Machine-learning estimates, not calculations

estimated HSE predicts that a defect pair of cadmium at the gallium position and zinc at the gallium position in beta-Ga₂O₃ in No. 12 has a binding energy E_b (Cd_Ga⁰ + Zn_Ga⁰ -> (Cd_Ga–Zn_Ga)⁰, positive if bound) of 0.47 eV.

ML-predicted HSE gives a defect pair of chlorine at the phosphorus position and potassium at the gallium position in cubic GaP a binding energy E_b (neutral pair from neutral constituents, positive if bound) of 3.95 eV.

ML-estimated HSE gives Al on Hf's site next to interstitial O in monoclinic HfO2 in P21/c a binding energy E_b (neutral pair from neutral constituents, positive if bound) of 1.27 eV.

ML-HSE predicts that a defect pair of a substitutional carbon impurity and a substitutional tellurium impurity in α-Ge has a binding energy E_b (C_Ge⁰ + Te_Ge²⁺ -> (C_Ge–Te_Ge)²⁺, positive if bound) of -0.21 eV.